{"compound": "CaTi₄V₃As₃O₂₄", "space_group": "P-1", "system": "temperature: 300", "method": "ML-r2SCAN", "mean lattice thermal conductivity with one isotope of each element at 300 K by the Boltzmann equation in r2SCAN [W/(m K)]": 1.96}
{"compound": "Mg25Fe6NiO32", "space_group": "Cc", "system": "at 300 K", "method": "ML-r2SCAN+U", "isotopically pure lattice thermal conductivity [W/(m K)]": 14.6}
{"compound": "SrZrMoO₆", "space_group": "P312", "method": "ML-r2SCAN", "mean lattice thermal conductivity with one isotope of each element at 300 K by the Boltzmann equation in r2SCAN [W/(m K)]": 2.48}
{"compound": "K₂Sn₂O₅", "space_group": "C2/m", "method": "ML-r2SCAN", "mean lattice thermal conductivity with one isotope of each element at 300 K by the Boltzmann equation in r2SCAN [W/(m K)]": 3.20}